Values estimated by a neural network (not simulated directly).

When the (0001) ordered Sr0.5Ca0.5Se surface (space group P6_3/mmc) is calculated with an ML model of the study of adsorption in HSE06+D4 (starting from r2SCAN's structures), the E_ads(N) from HSE06+D4 is 2.02 eV.